amorphous silicon boron zirconium oxynitride (Si0.53B0.27Zr0.2O1.356N0.339) by ML-r2SCAN with HSE06's shift (remark: a learned potential made the glass; this method failed a lab check) → estimated Tauc gap 4.55 eV
amorphous Y0.36Si0.35Ca0.29O1.53 by ML-r2SCAN with HSE06's shift (remark: a learned potential made the glass; this method failed a lab check) → estimated Tauc gap 5.95 eV
amorphous Al0.52Ba0.48O1.26 by ML-r2SCAN with HSE06's shift (remark: a learned potential made the glass; this method failed a lab check) → estimated Tauc gap 4.90 eV
amorphous Zr0.67Ti0.17Ta0.16O2.08 by ML-r2SCAN with HSE06's shift (remark: a learned potential made the glass; this method failed a lab check) → estimated Tauc gap 4.47 eV
amorphous Al96Hf4 oxide by ML-r2SCAN with HSE06's shift (remark: a learned potential made the glass; this method failed a lab check) → estimated Tauc gap 5.77 eV
amorphous Si0.49Te0.36Se0.15 by ML-r2SCAN with HSE06's shift (remark: a learned potential made the glass; this method failed a lab check) → estimated Tauc gap 1.36 eV
amorphous Li0.54Si0.27Sr0.1Al0.09O1.04 by ML-r2SCAN with HSE06's shift (remark: a learned potential made the glass; this method failed a lab check) → estimated Tauc gap 5.87 eV
amorphous Nb65Si35 oxynitride with 50% N by ML-r2SCAN with HSE06's shift (remark: a learned potential made the glass; this method failed a lab check) → estimated Tauc gap 3.06 eV